Estimated by a model fitted to DFT

| compound | method | remark | work of separation [J/m²] |
|---|---|---|---|
| film of NiGe(101) on Ru(0001) | ML-estimated r²SCAN+rVV10 | - | 3.97 |
| P63/mmc Ti3SiC2(0001) on P63/mmc Zr2InN(0001) | ML-estimated r²SCAN+rVV10 | - | 4.48 |
| film of Fe(110) on BaZnF4(010) | ML-estimated r²SCAN+rVV10 | this method failed a lab check: work of separation | 0.64 |
| film of HfSiS(001) on VB(010) | ML-estimated r²SCAN+rVV10 | - | 2.28 |
| film of Ti3Se4(10-10) on NiS(02-21) | ML-estimated r²SCAN+rVV10 | - | 1.83 |
| film of HfW2(100) on ZnO(11-20) | ML-estimated r²SCAN+rVV10 | this method failed a lab check: work of separation | 3.35 |
| Ia-3 La2O3(110) on Fm-3m PbF2(110) | ML-estimated r²SCAN+rVV10 | - | 1.44 |
| Fm-3m Pd(111) on Pm-3m YbIn(111) | ML-estimated r²SCAN+rVV10 | - | 3.56 |
| film of NbSe2(0001) on In(110) | ML-estimated r²SCAN+rVV10 | - | 0.77 |
| film of hexagonal GaN(11-20) on La2Pd2O5(100) | ML-estimated r²SCAN+rVV10 | - | 1.44 |
| film of Mo5Si3(101) on La10Si8O3(10-10) | ML-estimated r²SCAN+rVV10 | - | 2.98 |
| R-3m YOF(0001) on Fm-3m HgF2(100) | ML-estimated r²SCAN+rVV10 | - | 1.01 |
| film of Cu(100) on LaNi2(100) | ML-estimated r²SCAN+rVV10 | - | 3.29 |
| film of HfSi2(010) on CoSn(10-10) | ML-estimated r²SCAN+rVV10 | - | 3.3 |
| film of RbSmO2(10-14) on B6As(01-12) | ML-estimated r²SCAN+rVV10 | - | 1.15 |
| film of Nd2O2S(0001) on Tb2O2Te(101) | ML-estimated r²SCAN+rVV10 | - | 0.96 |